# A fitted model's guesses for known or invented materials

At the ML-r2SCAN level, Mg/H-terminated diamond(111) shows an interfacial energy of -0.27 J m⁻².
According to ML-r2SCAN, Fe2As/AlGaN2(0001) has an interfacial energy of 2.12 J m⁻².